Surrogate-model predictions

We ran surrogate r2SCAN+rVV10 on Fm-3m NdSe(100) on P6/mmm NbB2(10-11) and found that its interface separation energy is 1.71 J/m^2.
When Pm-3m TmAu(110) on F-43m AlP(110) is calculated with surrogate r2SCAN+rVV10 (remark: this method failed a lab check: work of separation), the interface separation energy is 1.81 J/m^2.
When a Cr2AlC(0001)/RbSmSe2(10-14) junction is calculated with surrogate r2SCAN+rVV10 (remark: this method failed a lab check: work of separation), the interface separation energy is 1.77 J/m^2.
When LiF(001) with a Ca(111) overlayer is calculated with surrogate r2SCAN+rVV10 (remark: this method failed a lab check: a work of adhesion's change between two substrates), the work of interfacial separation per unit area is 0.25 J/m^2.
We ran surrogate r2SCAN+rVV10 on P4/nmm PbClF(001) on R-3m NaTmS2(10-14) and found that its interface separation energy is 0.65 J/m^2.
We ran surrogate r2SCAN+rVV10 on Pm-3m TaIr3(111) on R-3 La4Ti3O12(0001) (remark: this method failed a lab check: work of separation) and found that its interface separation energy is 1.83 J/m^2.
When an AuSn(10-10)/La2O2Te(101) junction is calculated with surrogate r2SCAN+rVV10 (remark: this method failed a lab check: work of separation), the interface separation energy is 0.78 J/m^2.
We ran surrogate r2SCAN+rVV10 on YF3(111) with a Cu(001) overlayer (remark: this method failed a lab check: a work of adhesion's change between two substrates) and found that its work of interfacial separation per unit area is 0.6 J/m^2.
We ran surrogate r2SCAN+rVV10 on a SrSn2As2(0001)/ZrSi2(010) junction and found that its interface separation energy is 1.49 J/m^2.
We ran surrogate r2SCAN+rVV10 on a ScTe(10-10)/bcc W(110) junction and found that its interface separation energy is 1.53 J/m^2.
When R-3m NiBr2(0001) on P63mc ZnO(0001)B is calculated with surrogate r2SCAN+rVV10, the interface separation energy is 0.47 J/m^2.
We ran surrogate r2SCAN+rVV10 on Pm-3m NbRh3(100) on P63/mmc Ti3AlC2(0001) and found that its interface separation energy is 5.65 J/m^2.
We ran surrogate r2SCAN+rVV10 on Fm-3m Au(110) on I4/mmm In(001) and found that its interface separation energy is 2.15 J/m^2.
We ran surrogate r2SCAN+rVV10 on an YPd3(111)/BaSnO3(100) junction (remark: this method failed a lab check: work of separation) and found that its interface separation energy is 2.14 J/m^2.
When a Ni(100)/cubic ZrO2(111) junction is calculated with surrogate r2SCAN+rVV10 (remark: this method failed a lab check: work of separation), the interface separation energy is 1.67 J/m^2.
When P4/mmm NbRu(110) on I4/mcm Hf2Si(101) is calculated with surrogate r2SCAN+rVV10, the interface separation energy is 4.66 J/m^2.